crystal & symmetry & method & lowest plasmon [eV] \\
\hline
rhombohedral Mg$_{2}$Ca$_{2}$As$_{15}$ & R-3m & ML-DFT (r2SCAN) & 16.9 \\
orthorhombic Mn$_{5}$MoZr$_{6}$ & Cmmm & ML-DFT (r2SCAN) & 15.0 \\
tetragonal Ta$_{7}$TiGe$_{2}$ & I4/mmm & ML-DFT (r2SCAN) & 21.2 \\
Sc2BSe & P63/mmc & ML-DFT (r2SCAN) & 16.2 \\
Sc3Mn3P2SeN2 & P21/m & ML-DFT (r2SCAN) & 17.9 \\
orthorhombic Bi$_{9}$Zr$_{3}$BaO$_{2}$ & Cmcm & ML-DFT (r2SCAN) & 13.4 \\
Ir3CuSn4 & Pm-3m & ML-DFT (r2SCAN) & 16.6 \\
hexagonal PdHfP & P-62m & ML-DFT (r2SCAN) & 19.4 \\
tetragonal ordered Mg$_{0.8}$Zn$_{0.2}$Rh & P4/mmm & ML-DFT (r2SCAN) & 16.3 \\
monoclinic CuNiSb$_{4}$ & P2$_{1}$/c & ML-DFT (r2SCAN) & 16.6 \\
tetragonal SrSb$_{3}$Mg$_{2}$ & P4/mmm & ML-DFT (r2SCAN) & 12.0 \\
tetragonal Sn$_{3}$Au$_{4}$PdCa$_{2}$ & P-4m2 & ML-DFT (r2SCAN) & 11.3 \\
orthorhombic AuPdSc$_{6}$C$_{8}$ & Cmmm & ML-DFT (r2SCAN) & 13.5 \\
KNaPa6P8 & P-4m2 & ML-DFT (r2SCAN) & 15.5 \\
trigonal MgCa$_{2}$Ge$_{6}$ & P-3m1 & ML-DFT (r2SCAN) & 14.4 \\
hexagonal RuCo$_{4}$Ga$_{14}$Al$_{3}$ & P-6 & ML-DFT (r2SCAN) & 15.6 \\